# Properties predicted by machine learning for possibly hypothetical materials (not first-principles results)

IPSr2 [R-3m, no. 166] was studied in ML-r²SCAN and r²SCAN+rVV10, where its optical dielectric constant equals 5.1.

GeSi5 [C2, no. 5] was studied in ML-r²SCAN+rVV10, where its rigidity modulus equals 66 GPa.

a R-3m PdCoO2(0001)/F-43m CdSe(110) stack was studied in ML-r²SCAN+rVV10 with HSE06 band edges (remark: this method failed a lab check), where its Schottky barrier height for electrons equals -0.2 eV.

Within ML-r²SCAN+U and HSE06, Mn2O9RuV3 [Imm2, no. 44] is found to have an ε(0) of 18.

Within ML-r²SCAN+rVV10 with HSE06 band edges, the ML SnO/Pd(100) interface (remark: this method failed a lab check) is found to have a Schottky barrier height for electrons of 2.1 eV.

the junction between β-Al1.5In0.25Ga0.25O3 and β-AlIn0.5Ga0.5O3, coherently strained to (001)-oriented β-Al1.25In0.5Ga0.25O3 was studied in an ML model of a dielectric-dependent hybrid + SOC (remark: this method failed a lab check), where its valence band offset E_v(β-Al1.5In0.25Ga0.25O3) − E_v(β-AlIn0.5Ga0.5O3) equals -0.3 eV.

the GaGe2LaNi (0 1 0) surface [Cmmm, no. 65] was studied in ML-r2SCAN, where its γ_surf equals 1.1 J m-2.

Rhenium dissolved at low concentration in bcc tungsten was studied in ML-r2SCAN, where its solution energy relative to the elemental solute equals 0.2 eV.

CuFeO12V4 [C2, no. 5] was studied in ML-r²SCAN+U, where its rigidity modulus equals 28 GPa.

Al2Se4Sr [I422, no. 97] was studied in ML-r²SCAN+rVV10, where its effective mass of electrons equals 0.4 m_0.

Within ML-r2SCAN, GeLi2O24P6Sb2Sr [C2/m, no. 12] is found to have an estimated E_gap of 4.0 eV.

Within ML-r²SCAN+rVV10, a-Ge0.13Sb0.03Se0.84 (remark: a learned potential made the glass) is found to have a formation energy per atom of 0.0 eV atom⁻¹.

a-Al0.58Ba0.26Bi0.09Zr0.07O1.405 was studied in ML-r²SCAN with HSE06's shift (remark: a learned potential made the glass; this method failed a lab check), where its estimated optical band gap (Tauc) equals 4.5 eV.

Within ML-r²SCAN with HSE06 band edges, the CdTe(110)–TaNi3 interface (remark: this method failed a lab check) is found to have a Schottky barrier height for electrons of 0.0 eV.

LaNaNiO6W [P21/m, no. 11] was studied in ML-r²SCAN+U, where its effective mass of electrons equals 6 m_0.

amorphous Al66Si29Ta5 oxide was studied in ML-r2SCAN (remark: a learned potential made the glass), where its estimated bandgap with tail states equals 4.2 eV.

An interstitial H atom in Bi3S6Tb [P21/m, no. 11] was studied in an ML model of the study of a defect (r²SCAN+rVV10, against HSE06's band edges) (remark: further charges may be stable), where its E_form (mid-gap Fermi level, growth conditions favoring the defect) equals 1.0 eV.

Within ML-r2SCAN, CrO5Sr2 [C2/m, no. 12] (remark: without LO-TO splitting) is found to have a highest optical phonon frequency at Γ of 956 cm^-1.

the junction between Al0.25Ga0.75As and AlAs0.8125P0.1875, coherently strained to (001)-oriented GaAs0.5P0.5 was studied in ML-HSE06 + SOC (remark: this method failed a lab check), where its conduction band offset E_c(AlAs0.8125P0.1875) − E_c(Al0.25Ga0.75As) equals -0.4 eV.

ScB2 on InGaAs2(001) was studied in ML-r2SCAN, where its specific interface energy γ_i equals 0.8 J m-2.

A (21-30) slab of gallium nitride (GaN) [P63mc, no. 186] was studied in ML-r2SCAN, where its ionization potential (IP) equals 5.9 eV.

Within ML-r²SCAN and HSE06, Tb(SO3)F [P21/m] is found to have an optical dielectric constant of 2.6.

the Ia-3d Y3Al5O12(110)/R-3 ZnPdF6(01-12) interface was studied in ML-r²SCAN+rVV10 with HSE06 band edges, where its valence band offset E_v(Y3Al5O12) − E_v(ZnPdF6) equals 1.9 eV.

Within ML-r2SCAN, Gd and W on each other's sites in Gd6WO12 [R-3] (charge: 0) is found to have an energy cost of swapping two nearby atoms of 1.9 eV.

B2CdF8 [C2/c, no. 15] was studied in ML-r2SCAN, where its rigidity modulus equals 7 GPa.

Within ML-r²SCAN with HSE06 band edges, an interstitial Ni atom in NOSe2Tb3 [C2/m, no. 12] (at the chemical potential limit most favorable to the defect) (remark: further charges may be stable) is found to have a midgap formation energy of 1.7 eV.

Within ML-r²SCAN+rVV10, the Os(0001)/TaN-ended ε-TaN-type TaN(11−21) interface (remark: this method failed a lab check) is found to have an ideal work of separation of 3.9 J m-2.

Within ML-r²SCAN with hybrid band edges, amorphous Ba0.6Ta0.4O1.6 on 4H-SiC (remark: a learned potential made the glass; this method failed a lab check) is found to have a conduction band offset (Ba0.6Ta0.4O1.6 relative to 4H-SiC) of 0.2 eV.

Within ML-r²SCAN+rVV10, an Im-3m Fe(110)/Pm-3m Ni3Ge(100) junction (remark: this method failed a lab check) is found to have an ideal work of separation of 5.2 J m-2.

AgAlCdTe4Zn [I-4, no. 82] was studied in ML-r2SCAN, where its m_h* equals 0.6 m_0.

Within ML-r2SCAN, GaSb3Ti2 [P-4m2, no. 115] is found to have a heat of formation of -0.4 eV atom⁻¹.

the AsCdCsO4 (1 0 -1) surface [P21/m, no. 11] was studied in ML-r2SCAN, where its γ_surf equals 0.3 J m-2.